ML-HSE gives La4 Mn3 Ni1 O14 Sr1 (P-3c1) a predicted band-gap energy of 2.97 eV. ML-HSE gives NbV8Sb7Mo8O56 (P21) a predicted band-gap energy of 1.98 eV.